Estimated by a model fitted to DFT

formula  symmetry  case  theory  remark  result
polar orthorhombic HfO2  -  complex of Y substituting for Hf and a V_Hf vacancy  ML-estimated HSE06  shallow levels aren't counted  transition level above valence band (-3/-5) 2.18 eV
zinc-blende SiGe  -  C on Ge's site next to P on Si's site, an ordered alloy  ML-estimated HSE06  shallow levels aren't counted  transition level above valence band (0/-1) 0.89 eV
3C-SiC  -  substitutional B on the C sublattice paired with a N atom at an interstitial site  ML-HSE06  -  stabilization energy of the pair in B_C(+1) + N_i(+1) → B_C–N_i(+2) 3.18 eV
β-Ga2O3  -  Hf_Ga-C_i complex  surrogate HSE06  -  complex binding energy, Hf_Ga(+1) + C_i(+1) → Hf_Ga–C_i(+2) -0.48 eV
h-BN  P63/mmc  Cl on N's site next to Si on B's site  ML-predicted HSE06  -  Fermi-level-dependent binding energy at the conduction band's bottom 1.34 eV
hexagonal La2O3  -  C at a site normally held by La paired with Be at a site normally held by La at nearest-neighbour distance  ML-HSE06  shallow levels aren't counted  transition level above valence band (+2/+1) 1.2 eV
2H-AlN  -  Ca_Al-Na_i pair  estimated HSE06  -  binding energy (attraction positive) for Ca_Al(-1) + Na_i(+1) → Ca_Al–Na_i(0) 0.79 eV
monoclinic ZrO2  -  substitutional Hf on the Zr site as a nearest neighbour of Fe at an interstitial site  ML-estimated HSE06  -  energy released by the reaction Hf_Zr(0) + Fe_i(+1) → Hf_Zr–Fe_i(+1) -0.01 eV
ZnSe  F-43m  vacancy-assisted Sn on Zn sites (with V_Zn) in charge state -2, zinc-blende  ML-estimated r2SCAN  -  energy barrier for diffusion (excluding formation) 1.58 eV
C  Fd-3m  complex of the N_i defect and As occupying one C site at nearest-neighbour separation  ML-HSE06  -  energy lowering upon pairing, As_C(+1) + N_i(-1) → As_C–N_i(0) 1.54 eV
cuprite (Cu2O)  -  Ga_Cu substitution next to titanium in place of one copper atom  ML-predicted HSE06  shallow levels aren't counted  ε(+1/0) above the valence band maximum 1.78 eV
zinc-blende GaAs  -  Sb atom occupying a Ga site beside F replacing an As atom  ML-estimated HSE06  -  binding energy (positive if they attract) (Fermi level at mid-gap) 0.93 eV
α-Al2O3  -  Be_i defect in the first coordination shell of the Hf_Al substitutional defect  ML-predicted HSE06  -  binding energy (attraction positive) for Hf_Al(-2) + Be_i(0) → Hf_Al–Be_i(-2) 1.63 eV
quartz-type GeO2  -  Ti substituting for Ge with one Hf atom in place of a host Ge atom as its nearest neighbour  estimated HSE06  -  E_B (neutral) 0.05 eV
quartz (SiO2)  P3221  Ca_Si-Hf_Si pair  ML-HSE06  shallow levels aren't counted  0/-1 transition level relative to the CBM (downward) 4.72 eV
zinc-blende InP  -  Li on In's site next to interstitial H  ML-estimated HSE06  -  complex binding energy with E_F at the valence band's top 0.98 eV
CuAu-I ordered InGaAs2  P-4m2  H_i interstitial beside Ta at a Ga site, an ordered alloy  ML-estimated HSE06  shallow levels aren't counted  transition level for +3/+2 relative to the VBM 0.08 eV
cubic Sc2O3  -  single Cd atom replacing Sc and Cl at a site normally held by O on neighbouring sites  surrogate HSE06  shallow levels aren't counted  0/-1 thermodynamic level (from VBM) 5.4 eV
bulk 2H-MoS2  -  complex of the Al-on-Mo substitution and the Ti_Mo substitutional defect at nearest-neighbour separation  ML-predicted HSE06  -  energy lowering upon pairing, Al_Mo(-1) + Ti_Mo(-1) → Al_Mo–Ti_Mo(-2) -0.04 eV
diamond cubic Si  Fd-3m  Fe interstitial next to one Bi atom in place of a host Si atom  ML-HSE06  shallow levels aren't counted  +1/0 transition level relative to the CBM (downward) 0.09 eV
Hf0.5Zr0.5O2 in hafnia's polar orthorhombic form, with Hf and Zr in alternate (001) planes  -  B on Zr's site next to Sr on Hf's site  estimated HSE06  -  binding energy (positive if they attract) (B_Zr(-1) + Sr_Hf(0) → B_Zr–Sr_Hf(-1)) 1.92 eV
β-Si3N4  -  Ca at a site normally held by Si immediately neighbouring the Ti_Si substitutional defect  estimated HSE06  -  energy released by the reaction Ca_Si(-1) + Ti_Si(0) → Ca_Si–Ti_Si(-1) 0.34 eV
bixbyite In2O3  -  complex of beryllium substituting for indium and interstitial iron  estimated HSE06  -  energy released by the reaction Be_In(0) + Fe_i(+3) → Be_In–Fe_i(+3) 1.74 eV
LiTaO3  R3c  interstitial Ge with charge +4, rhombohedral  surrogate r2SCAN  -  diffusion barrier 2.63 eV
rhombohedral LaAlO3  R-3c  complex of substitutional P on the Al sublattice and a Si atom occupying an Al site  ML-HSE06  -  binding energy of the neutral pair 0.28 eV
zinc-blende AlAs  F-43m  one Ca atom in place of a host Al atom and the Ba_Al substitutional defect on neighbouring sites  ML-estimated HSE06  shallow levels aren't counted  ε(-1/-2) above the valence band maximum 1.14 eV
wurtzite GaN  -  B on the Ga sublattice and the O_i defect on neighbouring sites  ML-HSE06  shallow levels aren't counted  ε(0/-2) above the valence band maximum 2.9 eV
CaF2  -  diffusing K interstitials with charge +1, fluorite-type  ML-estimated HSE06  -  activation energy for migration 1.79 eV
CdTe  -  interstitial vanadium diffusion, charge state +1  surrogate HSE06 hybrid DFT  -  migration barrier 0.81 eV
anatase TiO2  -  Be_Ti-C_Ti complex  ML-predicted HSE06  -  energy released by the reaction Be_Ti(-2) + C_Ti(0) → Be_Ti–C_Ti(-2) 0.47 eV
MgO  Fm-3m  As substituting for Mg paired with a B_Mg substitution  surrogate HSE06  -  energy released by the reaction As_Mg(+2) + B_Mg(+1) → As_Mg–B_Mg(+3) 0.43 eV
rutile SnO2  P42/mnm  nearest-neighbor pair of a hydrogen interstitial and interstitial beryllium  ML-HSE06  -  energy gain upon Be_i(+2) + H_i(+1) → Be_i–H_i(+3) -0.62 eV